Estimates for ideal, clean interfaces

Cu$_{3}$Au(111) [Pm$\bar{3}$m] deposited on Ti$_{3}$O(10$\bar{1}$0) [P$\bar{3}$1c]; ML-predicted r2SCAN+rVV10; ideal work of separation (W$_{sep}$) 3.07 J m⁻²
TaN(11$\bar{2}$0) [P$\bar{6}$2m] deposited on HfPdSn(100) [F$\bar{4}$3m]; ML-predicted r2SCAN+rVV10 (remark: this method failed a lab check: work of separation); ideal work of separation (W$_{sep}$) 2.6 J m⁻²
ZrSiS(001) [P4/nmm] deposited on Pd$_{2}$B(010) [Pnnm]; ML-predicted r2SCAN+rVV10; ideal work of separation (W$_{sep}$) 1.18 J m⁻²
Ba(110) on SiO2(0001) (quartz structure); ML-predicted r2SCAN+rVV10 (remark: this method failed a lab check: a work of adhesion's change between two substrates); separation work 0.4 J m⁻²